Machine-learning estimates, not calculations

Compound & Method & Interfacial work of separation [J/m^2] \\
\hline
R-3m HgIn(10-14) on Pnma Pt2Ge3(100) & ML-predicted r2SCAN+rVV10 & 2.15 \\
MgSe (100) (Fm-3m)/Cu2ZnSnSe4 (100) (I-4) & ML-predicted r2SCAN+rVV10 & 0.39 \\
TiNiSn (110) (F-43m)/Cu2SiS3 (010) (Cc) & ML-predicted r2SCAN+rVV10 & 1.99 \\
LuIr2 (111) (Fd-3m)/NdPt2 (111) (Fd-3m) & ML-predicted r2SCAN+rVV10 & 4.72 \\